Rough figures, taken from calculations and perturbed at random

approximate HSE06 predicts that a defect pair of a sulfur-site vacancy and an aluminum substitutional on zinc (V_S–Al_Zn) in zinc blende ZnS has a charge-state transition level (−/+) referenced to the VBM of 2.67 eV.
approximate HSE06 predicts that a defect pair of a silicon substitutional on yttrium and a silicon substitutional on yttrium (Si_Y–Si_Y) in cubic yttrium oxide (Ia-3, no. 206) has an association energy for (Si_Y–Si_Y) (q = +2) from Si_Y (q = +1) + Si_Y (q = +1) (positive means attraction) of 0.73 eV.
approximate HSE06 predicts that a defect pair of interstitial copper and a lanthanum substitutional on hafnium (Cu_i–La_Hf) in baddeleyite-type hafnium oxide has an association energy for (La_Hf–Cu_i) (q = -2) from La_Hf (q = -1) + Cu_i (q = -1) (positive means attraction) of 0.82 eV.
approximate HSE06 predicts that a defect pair of a nitrogen substitutional on oxygen and a gallium substitutional on zirconium (N_O–Ga_Zr) in monoclinic zirconia (P21/c, no. 14) has a charge-state transition level (2+/3+) referenced to the VBM of 1.76 eV.